{"compound": "BaCuF4", "space_group": "I4/mcm, no. 140", "method": "ML-PBEsol+U", "static permittivity": 8.0}
{"compound": "RbBaPr2Mn5O14", "space_group": "Pnma, no. 62", "method": "ML-r²SCAN+U, with HSE06's ε∞", "static permittivity": 29.2}
{"compound": "Tl2MnSnTe4", "space_group": "I-42m", "method": "ML-r²SCAN+rVV10, with PBEsol+U's ε∞", "static permittivity": 30.9}
{"compound": "minyulite (KAl2(PO4)2F·4H2O)", "method": "ML-r²SCAN and r²SCAN+rVV10", "static permittivity": 5.88}
{"compound": "CaMg5Nb2O2N6", "space_group": "Pm, no. 6", "method": "ML-r2SCAN", "static permittivity": 28.7}
{"compound": "PrPaO4", "space_group": "Pbcm, no. 57", "method": "ML-r2SCAN", "static permittivity": 25.5}
{"compound": "Sn3P4", "space_group": "I-43d, no. 220", "method": "ML-r2SCAN", "static permittivity": 16.4}
{"compound": "CsYCaTe3", "space_group": "Amm2, no. 38", "method": "ML-r²SCAN and r²SCAN+rVV10", "static permittivity": 11.3}